According to ML-HSEsol, Ca4In(SH)S5 (space group R-3m) has a predicted band gap of 2.36 eV. At the ML-hybrid DFT (HSE06) level, SrCaSnF6 (space group P3) shows a predicted band gap of 5.38 eV. According to ML-HSEsol, Ca2Sb2O7 (space group Pc) has a predicted band gap of 3.62 eV. According to ML-hybrid DFT (HSE06), Ga5RuO4 (space group P21/c) has a predicted band gap of 0.03 eV. At the ML-DD-r2SCANH with spin-orbit coupling level, Sr25Mn5Se12S18 (space group P-1) shows a predicted band gap of 3.38 eV. According to ML-GW (G0W0@r2SCAN), Y5BiP6 (space group C2/m) has a predicted band gap of 0.67 eV. According to ML-hybrid DFT (HSE06), Ca18TeIr6Ru2O36 (space group C2/m) has a predicted band gap of 0.84 eV. At the ML-DD-r2SCANH with spin-orbit coupling level, Cd3TeS2 (space group Cc) shows a predicted band gap of 1.89 eV. At the ML-hybrid DFT (HSE06) level, Er3Sc7RhCl12F6 (space group Pm-3) (remark: 4f levels left out) shows a predicted band gap of 0.33 eV. At the ML-hybrid DFT (HSE06) level, Pb3Al2S6 (space group C2/m) shows a predicted band gap of 2.16 eV. At the ML-hybrid DFT (HSE06) level, Be2AlSiOs2 (space group I4mm) shows a predicted band gap of 0.08 eV. According to ML-hybrid DFT (HSE06), Li8Sr3Ba3CuP3N12 (space group P21) has a predicted band gap of 2.71 eV. At the ML-hybrid DFT (HSE06) level, IrAsTe (space group Pca21) shows a predicted band gap of 1.32 eV. At the ML-hybrid DFT (HSE06) level, NaLiScF5 (space group C2/c) shows a predicted band gap of 9.18 eV. At the ML-hybrid DFT (HSE06) level, Na3PS4 (space group P-43m) shows a predicted band gap of 3.57 eV. At the ML-hybrid DFT (HSE06) level, H13C21Br3N2O5 (space group P-1) shows a predicted band gap of 2.83 eV. At the ML-hybrid DFT (HSE06) level, BaHoCo4O7 (space group P21) (remark: 4f levels left out) shows a predicted band gap of 2.17 eV. At the ML-hybrid DFT (HSE06) level, Mg15ZnTa32O96 (space group C2) shows a predicted band gap of 5.37 eV. According to ML-hybrid DFT (HSE06), BiMoO4F (space group P-1) has a predicted band gap of 4.36 eV. At the ML-hybrid DFT (HSE06) level, BaCa2S3 (space group P-3m1) shows a predicted band gap of 3.01 eV. According to ML-hybrid DFT (HSE06), Be2B2O5 (space group Cmc21) has a predicted band gap of 9.59 eV. According to ML-GW (G0W0@r2SCAN), CaBi2Nb2O9 (space group I4/mmm) has a predicted band gap of 3.19 eV. According to ML-HSE06+D3, Cs4Ca3FeH4F8 (space group Cm) has a predicted band gap of 3.78 eV. According to ML-hybrid DFT (HSE06), Tl3InSb4O12 (space group C2/m) has a predicted band gap of 2.56 eV.